# Learned estimates of DFT results for known or invented materials (not calculations)

Calculations on La₂SiO₅(−101) with an Os(0001) overlayer with ML-r²SCAN+rVV10 with HSE06 band edges yield an electron injection barrier of 3.10 eV. Calculations on Ge₂₄Te₇₆ glass (at.%) with ML-r2SCAN (remark: a learned potential made the glass) yield a DC dielectric constant of 28.3. With ML-r²SCAN+rVV10, we obtain for the (110) surface plane of Cs₇Zn₁₂InSe₁₆ in P1 a surface energy per unit area of 0.38 J/m². With ML-r²SCAN+rVV10 with HSE06 band edges, we obtain for a 6H SiC(0001)B/GdInO₃(11-20) stack (remark: 4f levels left out) an Ev(film) - Ev(substrate) of 1.90 eV. With ML-r2SCAN, we obtain for ZrRu/BP(001) an interface energy of 1.00 J/m². With ML-r²SCAN+rVV10, we obtain for the (110) surface plane of SrLa₂Bi₂ in P4/mbm a work function of 2.85 eV. With ML-HSE06, we obtain for Ni₂Cr₄O₉ in P-1 a predicted E_gap of 0.36 eV. With ML-r2SCAN, we obtain for In₉Ge₈As₁₁Se₇₂ glass (at.%) (remark: a learned potential made the glass) a DC dielectric constant of 11.6. Calculations on the (001) surface plane of Tl₂ZnSnSe₄ in I-42m with ML-r2SCAN yield an E_vac − E_VBM of 4.87 eV. Calculations on Zn(0001) on IrSi(011) (MnP structure) with ML-r²SCAN+rVV10 (remark: this method failed a lab check) yield an interfacial cleavage energy of 1.90 J/m². With ML-r²SCAN+rVV10, we obtain for Si₀.₉₂B₀.₀₈O₀.₈₈N₀.₇₂ glass (remark: a learned potential made the glass) a Young's modulus (Y) of 142 GPa. With ML-HSE06, we obtain for RbTl2BiBr6 in P3 a predicted E_gap of 3.72 eV. With ML-r2SCAN, we obtain for Au₂MgIn₂S₅ in C222 a predicted E_gap of 1.40 eV. With ML-r2SCAN, we obtain for Na₂MgSiO₃ in R-3m a hole mass of 1.04 m_0. Calculations on C2/c Ta2O5(100) on P63/mmc Hf(0001) with ML-r²SCAN+rVV10 (remark: this method failed a lab check) yield a work of separation (WoS) of 3.40 J/m². Calculations on ScGe₂As in Fm-3m with ML-r2SCAN yield an incompressibility of 80 GPa. Calculations on oxygen diffusion via vacancies in PdAlO₂ in R-3m (path: the easiest) with ML-r²SCAN on a learned potential's paths yield a diffusion energy barrier of 3.39 eV. With ML-r2SCAN, we obtain for Ti₇₈P₉S₁₃ glass (at.%) (remark: a learned potential made the glass; the modulus is about 15% above a fully relaxed glass's) a Young's modulus (Y) of 130 GPa. Calculations on In0.9375Al0.0625As0.5625P0.4375/InAs0.375P0.625 on InP(110) with ML-HSE06+SOC (remark: this method failed a lab check) yield an Ev(first layer) - Ev(second layer) of 0.06 eV. With ML-r2SCAN, we obtain for In2TeSe5 in P1 (at 300 K) a monoisotopic lattice thermal conductivity of 0.77 W m-1 K-1. With ML-r2SCAN, we obtain for Sc₄V₆C₉ in Cm a modulus of elasticity in shear of 152 GPa. With ML-r2SCAN, we obtain for ZrZn₂/Ge(110) an interface energy of 0.27 J/m². With ML-r2SCAN, we obtain for Sr3Si4As6 in P21/m a hole mass of 0.57 m_0. Calculations on AlCr₈InCu₂S₁₆ in F-43m with ML-HSE06 yield a predicted E_gap of 1.09 eV. Calculations on bilayer AlAsS4 with ML-r²SCAN+rVV10 (remark: this method failed a lab check) yield a reversible work of separation per unit interface area of 0.215 J/m². With ML-r2SCAN, we obtain for the (001) surface plane of PrZnBi₂ in P4/nmm a work function of 4.42 eV. Calculations on a vacant silver site (VAg) in Ag₂CdGeTe₃Se in Cm with ML-HSE06 (remark: further charges may be stable) yield an acceptor ionization energy (−/0) of 0.05 eV. Calculations on InAlTe₅ in Cmc2₁ with ML-r2SCAN yield an optical dielectric constant calculated with r2SCAN of 12.0. Calculations on Ge₂Si₃As in R-3m with ML-r2SCAN yield an optical dielectric constant calculated with r2SCAN of 11.6. With ML-r²SCAN with HSE06's shift, we obtain for (HfO₂)₀.₈₆₈(La₂O₃)₀.₀₅₈(SiO₂)₀.₀₇₄ glass (remark: a learned potential made the glass; this method failed a lab check) a predicted Tauc gap energy ET of 5.58 eV. With ML-HSE06, we obtain for Ba₃TiMo₂O₉ in C2 a high-frequency relative permittivity of 7.06. With ML-r²SCAN+rVV10 with HSE06 band edges, we obtain for Au(111) on La-ended La2SiO5(010) (X1 oxyorthosilicate structure) an electron injection barrier of 3.36 eV.